| compound | functional | remark | hole barrier from the first layer into the second [eV] |
|---|---|---|---|
| Si1−xGex (x = 0.71875)/Si1−xGex (x = 0.09375) heterojunction on a (001) Si0.75Ge0.25 substrate | ML-HSE06 + spin-orbit coupling | this method failed a lab check | 0.58 |
| ZnxCd1−xSe (x = 0.8125)/In0.75Ga0.25As0.6875P0.3125 heterojunction on a (001) GaAs substrate | ML-HSE06 + spin-orbit coupling | this method failed a lab check | -0.89 |
| AlxGa1−xAs (x = 0.4375)/AlxGa1−xP (x = 0.875) heterojunction on a (001) GaAs substrate | ML-HSE06 + spin-orbit coupling | this method failed a lab check | 0.59 |
| Hg0.125Zn0.875Se0.3125Te0.6875/GaAs1−xSbx (x = 0.75) heterojunction on a (001) InP substrate | ML-HSE06 + spin-orbit coupling | this method failed a lab check | -0.68 |
| Al0.4375Ga0.5625As0.25P0.75/Ge heterojunction on a (001) Al0.1875Ga0.8125P substrate | ML-HSE06 + spin-orbit coupling | this method failed a lab check | -1.38 |
| In0.9375Ga0.0625As0.9375Sb0.0625/AlxGa1−xSb (x = 0.375) heterojunction on a (110) InAs substrate | ML-HSE06 + spin-orbit coupling | this method failed a lab check | -0.42 |
| InAs1−xPx (x = 0.1875)/InP1−xSbx (x = 0.25) heterojunction on a (110) Al0.25Ga0.75Sb substrate | ML-HSE06 + spin-orbit coupling | this method failed a lab check | -0.09 |
| Si0.28125Ge0.65625Sn0.0625/Si1−xGex (x = 0.5) heterojunction on a (001) Si0.75Ge0.25 substrate | ML-HSE06 + spin-orbit coupling | this method failed a lab check | 0.40 |
| GaAs1−xSbx (x = 0.75)/In0.4375Al0.1875Ga0.375As heterojunction on a (001) AlP substrate | ML-HSE06 + spin-orbit coupling | this method failed a lab check | 0.92 |
| InxAl1−xAs (x = 0.875)/InxAl1−xAs (x = 0.1875) heterojunction on a (001) GaSb substrate | ML-HSE06 + spin-orbit coupling | this method failed a lab check | 0.10 |
| InxAl1−xP (x = 0.25)/Al0.3125Ga0.6875As0.9375P0.0625 heterojunction on a (001) GaAs substrate | ML-HSE06 + spin-orbit coupling | this method failed a lab check | -0.64 |
| InxAl1−xAs (x = 0.75)/CdS heterojunction on a (001) GaSb substrate | ML-HSE06 + spin-orbit coupling | this method failed a lab check | 1.12 |
| In0.1875Al0.0625Ga0.75As/AlAs on Si0.6875Ge0.3125(001) | ML-HSE06 + spin-orbit coupling | this method failed a lab check | 0.63 |
| Al0.8125Ga0.1875As0.125P0.875/InP heterojunction on a (110) In0.1875Al0.6875Ga0.125P substrate | ML-HSE06 + spin-orbit coupling | this method failed a lab check | -0.71 |
| ZnxCd1−xS (x = 0.1875)/InxAl1−xAs (x = 0.25) heterojunction on a (001) GaAs substrate | ML-HSE06 + spin-orbit coupling | this method failed a lab check | -1.19 |
| GaP0.5Sb0.5/ZnSe0.9375Te0.0625 on GaP(001) | ML-HSE06 + spin-orbit coupling | this method failed a lab check | 1.22 |